Formula; Space group; Functional; Result
Cs2AgYBr6; No. 2; ML-r2SCAN+rVV10; CBM effective mass 0.79 m_0
amorphous Si0.47Al0.33Mg0.2O1.64; -; an ML model of a learned potential; mass density 2.53 g/cm^3